# Machine-learning estimates for materials that may not exist

Gd7O12Y (#24) / ML-r²SCAN shifted to the HSE06 gap / Δn(589 nm) 0.0019
C13H14BrPO3S (#2) / ML-r²SCAN+rVV10 shifted to the HSE06 gap / Δn(589 nm) 0.31
AlBFeO4 (#62) / ML-r²SCAN+U shifted to the HSE06 gap / Δn(589 nm) 0.027
Cu2Li4LuTe8UZn2 (#2) / ML-r²SCAN shifted to the HSE06 gap / Δn(589 nm) 0.28
CdGa4Se5 (Cmcm) / an ML model of an independent-particle absorption spectrum (r²SCAN, shifted to HSE06's gap) / Δn(589 nm) 0.124
I4Rb2Zn (#62) / ML-r²SCAN+rVV10 shifted to the HSE06 gap / Δn(589 nm) 0.0230
Br6FrLaRb2 (#146) / ML-r²SCAN+rVV10 shifted to the HSE06 gap / Δn(589 nm) 0.0057
C8H7TiN3OS2 (P-1) / ML-r²SCAN+rVV10 shifted to the HSE06 gap / Δn(589 nm) 0.75
Ni2O6Rb2Te (#12) / ML-r²SCAN+U shifted to the HSE06 gap / Δn(589 nm) 0.075
Sc(NO3)3·5H2O (#2) / ML-r²SCAN+rVV10 shifted to the HSE06 gap / Δn(589 nm) 0.154
B2FeO21V13 (#146) / ML-r²SCAN+U shifted to the HSE06 gap / Δn(589 nm) 0.46
KLi2RhF6 (C2/m) / ML-r²SCAN+U shifted to the HSE06 gap / Δn(589 nm) 0.0250